Machine-learning estimates for materials that may not exist (not first-principles results):

- AuLaS2 (Pmn2_1, No. 31): ML-r2SCAN+rVV10 and r2SCAN elastic stiffness constant C44 13 GPa
- La2SbN3 (Cmc2_1, No. 36): ML-r²SCAN elastic stiffness constant C44 38 GPa